These notes report only estimates from a machine-learned model of what the named methods would give, not calculations or measurements. Some random noise has been added.

Surrogate HSE06 predicts the E$_{bind}$ for neutral defects (positive = bound) for N on O's site next to Ru on Ti's site in anatase TiO2 (I41/amd) to be 1.30 eV.
Result for Mo(110)/Mo2N(001) with 10.2 fluorine atoms per square nanometre between film and substrate (remark: not checked against measurements), surrogate r2SCAN level, relaxed adhesion energy (work per area to split the interface, minimized over which surface keeps the impurity): about 1.1 J/m^2.
The surrogate r2SCAN prediction for the relaxed work of adhesion of rutile-type GeO2(100) covered first with an amount of fluorine equivalent to 0.56 ML and then with Au(001) (remark: not checked against measurements) is 1.2 J/m^2.
Question: For the Sr-Sc pair (Sr<sub>Ge</sub>–Sc<sub>Ge</sub>) in zinc-blende Si<sub>0.5</sub>Ge<sub>0.5</sub> (F-43m, ordered mixed crystal), what is the pair binding energy for neutral pair from neutral constituents (positive = bound) in surrogate HSE06? Answer: 1.0 eV.
For the complex formed when interstitial nitrogen joins a vacancy with one Ga on neighbouring lattice sites in diamond cubic elemental silicon (#227), the capture energy (drop in energy on adding one neutral interstitial to the neutral cluster) at the surrogate HSE06 level of theory is 4.77 eV.
